Ba3Ac2MgTeO10 [P21/c] by ML-r2SCAN → ZPE 51.6 meV per atom
Ba2Cu6Sn3 [P-62m] by ML-r2SCAN → interband imaginary permittivity ε″ at 1.25 eV 24.6
Fd-3m YPt2(100) on Fm-3m YN(100) by ML-r2SCAN+rVV10 → minimum interfacial distance 2.16 Å
MgCoPtO4 [Imma], at 300 K by ML-r2SCAN → polycrystalline lattice thermal conductivity (100 nm grain size) 11.9 W/(m K)